Machine-learning estimates, not calculations

formula; symmetry; system; theory; remark; result
SiC; F-43m; arsenic migration by the interstitial mechanism, 3C, charge 0; surrogate r2SCAN; -; kinetic barrier to long-range diffusion 1.75 eV
monoclinic ZrO2; -; tantalum on the zirconium site next to an extra, interstitial chlorine atom; estimated HSE06; shallow levels aren't counted; (+2/+1) level measured from the valence band maximum 2.19 eV
α-quartz SiO2; -; S replacing an O atom next to Se in place of one O atom; ML-estimated HSE06; -; energy released by the reaction S_O(0) + Se_O(+1) → S_O–Se_O(+1) 0.73 eV
wurtzite BeO; P63mc; nearest-neighbor pair of a S_O substitution and a N atom occupying an O site; estimated HSE06; -; stabilization energy of the pair in N_O(+1) + S_O(+2) → N_O–S_O(+3) 0.66 eV
zinc-blende SiGe; -; P at a Si site beside Al at a Si site, an ordered alloy; surrogate HSE06; -; binding energy (positive if they attract) (Al_Si(-1) + P_Si(+1) → Al_Si–P_Si(0)) 0.31 eV
monoclinic HfO2; P21/c; Ba on Hf's site next to Na on Hf's site; estimated HSE06; -; fixed-charge binding energy (q = 0) 1.99 eV
diamond (C); -; interstitial F immediately neighbouring Ge occupying one C site; ML-estimated HSE06; -; binding energy (positive if they attract) (Ge_C(0) + F_i(-1) → Ge_C–F_i(-1)) -0.27 eV
zinc-blende InP; -; As_In-N_P pair; ML-HSE06; shallow levels aren't counted; ε(+1/0) − E_V 0.57 eV
Ga2O3; -; diffusing Ni interstitials [+3], β-phase; surrogate r2SCAN; -; migration barrier 0.58 eV
beta-Si3N4; -; nearest-neighbor pair of C replacing a N atom and Ba substituting for Si; ML-estimated HSE06; shallow levels aren't counted; ε(+2/+1) referenced to the valence band edge 0.71 eV
wurtzite AlN; P63mc; gallium in place of one aluminum atom paired with a molybdenum atom occupying an aluminum site; ML-HSE06; -; binding energy, neutral complex from neutral partners -0.02 eV
cubic CdTe; -; Ti-on-Cd substitution adjacent to the Na-on-Cd substitution; surrogate HSE06; -; equilibrium binding energy at the valence band's top 0.61 eV
B4 ZnO; -; Y replacing a Zn atom next to a Zn atom at an interstitial site; estimated HSE06; -; binding energy for Y_Zn(+1) + Zn_i(+2) + e⁻ → Y_Zn–Zn_i(+2) -0.57 eV
rock-salt TiC; -; Ti-site F with an adjacent Ti vacancy; ML-estimated r2SCAN; -; long-range migration barrier 5.2 eV
2H-MoS2; P63/mmc; Mo_i defect and the Al_Mo substitutional defect side by side; ML-predicted HSE06; -; binding energy for Al_Mo(-2) + Mo_i(+2) → Al_Mo–Mo_i(0) 2.36 eV
germanium; -; mobile interstitial Mo with charge +3; ML-predicted r2SCAN; -; rate-limiting migration barrier 1.39 eV
rock-salt MgO; -; nearest-neighbour configuration of a single Mg atom replacing O and C at a site normally held by O; ML-HSE06; -; reaction energy gain for C_O(0) + Mg_O(+3) → C_O–Mg_O(+3) 3.24 eV
AlAs; -; interstitially diffusing N in charge state +2, zinc-blende; ML-r2SCAN; -; activation energy for migration 1.58 eV
HfZrO4; Pc; substitutional C on the O site directly beside an interstitial N atom, an ordered alloy; estimated HSE06; -; fixed-charge binding energy for C_O(+4) + N_i(+1) → C_O–N_i(+5) 2.66 eV
Sc2O3; -; Mn(i) in charge state +4, bixbyite; ML-r2SCAN; -; rate-limiting migration barrier 2 eV
tetragonal SrTiO3; -; Nb substituting for Sr beside La on the Sr site; ML-predicted HSE06; shallow levels aren't counted; thermodynamic +4/+3 level above the valence band 2.32 eV
α-Al2O3; -; 1NN complex of the B-on-Al substitution with Li occupying one Al site; ML-estimated HSE06; -; binding energy of the pair in charge state -1 0.87 eV
zinc-blende GaAs; -; vacancy on the Ga sublattice and interstitial Na side by side; ML-predicted HSE06; -; binding energy (positive if they attract) (v_Ga(-2) + Na_i(+1) → v_Ga–Na_i(-1)) 1 eV
SnO; P4/nmm; Mn interstitial, q = +3, tetragonal; ML-predicted r2SCAN; -; migration barrier 0.74 eV